In place of calculations or measurements, all entries below give a machine-learned model's estimate of what the named method would yield. Some random noise has been added.

At the ML-HSE06 level, the pair binding energy for one P atom in place of a host Se atom next to Al at a site normally held by W in bulk 2H-WSe2 (remark: all defects neutral) is 0.2 eV.
Going by ML-HSE06, the binding energy (separated minus paired, all defects neutral) for the 1NN complex of Ge substituting for Zn with the S interstitial in ZnTe (F-43m) should be 2.2 eV.
The ML-HSE06 defect-pair binding energy for Zr substituting for Si and Bi at a site normally held by O on neighbouring sites in SiO2 (P3221) (remark: all defects neutral) is about -0.36 eV.
For the complex binding energy (sum of the two neutral formation energies minus that of the neutral pair) for a single N atom replacing C with Ca substituting for Si as its nearest neighbour in 4H-SiC, the ML-HSE06 value is 3.54 eV.
Method: ML-HSE06; property: complex binding energy (sum of the two neutral formation energies minus that of the neutral pair); structure: a pair of adjacent defects in ZnS comprising one C atom in place of a host S atom and an extra Cu atom between lattice sites; value: 3.4 eV.
Within the ML-HSE06 approximation, the pair binding energy (neutral charge states, negative if unbound) for InGaZnO4 containing interstitial H and the H_O substitutional defect as nearest neighbours takes the value 0.3 eV.
ML-HSE06 puts the pairwise binding energy for a pair of adjacent defects in bixbyite Y2O3 comprising the S_i defect and Te at a site normally held by O (remark: all defects neutral) at about 1.08 eV.
Next is a pair of adjacent defects in GaSb (F-43m) comprising the N_Sb substitutional defect and the Cu_i defect, where ML-HSE06 puts the pairing energy (isolated neutral defects minus neutral pair, positive if bound) at about 0.49 eV.
This section concerns one Fe atom in an interstitial position directly beside the Ti_Be substitutional defect in BeO, whose defect-pair binding energy (all species neutral, positive for attraction) in ML-HSE06 is about 0.02 eV.
Our ML-HSE06 estimate of the pairing energy (isolated neutral defects minus neutral pair, positive if bound) for a single Re atom replacing Ca and a vacancy on the Ca sublattice side by side in fluorite CaF2 is 7.16 eV.
Within the ML-HSE06 approximation, the defect-pair binding energy (all species neutral, positive for attraction) for the Co_i defect paired with one Hf atom in an interstitial position at nearest-neighbour distance in Ga2O3 takes the value about 0.3 eV.
The ML-HSE06 pair dissociation energy (energy needed to split the neutral pair into isolated neutral defects) for substitutional Y on the Mo site and an empty Mo lattice site on neighbouring sites in monolayer MoS2 is 0.91 eV.
As for a complex of Bi occupying one O site and one Se atom in place of a host O atom at nearest-neighbour separation in wurtzite ZnO, the pair binding strength (energy by which the neutral pair lies below its separate neutral constituents) with ML-HSE06 comes out at 0.1 eV.
